# Machine-learning estimates for known or invented materials (not first-principles results)

ML-r²SCAN gives a neutral vacant Hf site in La5HfRh6 in Cmmm a change of the net moment by a vacancy of 0.00 μB. ML-r²SCAN predicts that a neutral vacant S site in Li6Sc6TiSnS16 in P-1 has a change of the net moment by a vacancy of 0.00 μB. ML-r2SCAN+U predicts that a neutral Si vacancy in Li2Ca6Mn8Si15H3O42(BO3) in P1 has a change of the net moment by a vacancy of 0.03 μB. ML-r²SCAN predicts that a neutral vacant C site in GdRe18Ir2C in R-3m has a change of the net moment by a vacancy of 0.00 μB. ML-r²SCAN gives a neutral vacant N site in UHf2N4 in Cmcm a change of the net moment by a vacancy of 0.91 μB. ML-r²SCAN predicts that a neutral vacant N site in Y3AlN in Pnma has a change of the net moment by a vacancy of 0.00 μB. ML-r²SCAN predicts that a neutral vacant Mn site in CoMnGe in P6_3/mmc has a change of the net moment by a vacancy of -3.41 μB. ML-r²SCAN gives a neutral vacant Zn site in Zr2Zn2Si3 in Cmcm a change of the net moment by a vacancy of 0.00 μB. ML-HSE06+D3 gives a neutral vacant Te site in TmAlTe3 in Ama2 (remark: 4f moments left out) a change of the net moment by a vacancy of 0.00 μB. ML-r²SCAN predicts that a neutral vacant S site in Y8InS4 in P3_121 has a change of the net moment by a vacancy of 0.01 μB. ML-r²SCAN predicts that a neutral vacant Ca site in Ca8O11 in P-1 has a change of the net moment by a vacancy of 1.53 μB. ML-r2SCAN+rVV10 gives a neutral vacant Te site in TlCd2InTe4 in I-42m a change of the net moment by a vacancy of 0.00 μB. ML-r²SCAN gives a neutral vacant Ti site in TiBeSi in Pnma a change of the net moment by a vacancy of 0.00 μB. ML-r²SCAN predicts that a neutral vacant Pd site in Y2Pd3In in R-3m has a change of the net moment by a vacancy of 0.00 μB. ML-r²SCAN gives a neutral O vacancy in Y4ON3 in I4/mmm a change of the net moment by a vacancy of 0.01 μB. ML-r²SCAN gives a neutral N vacancy in Li7Na8N8 in F-43m a change of the net moment by a vacancy of 0.49 μB.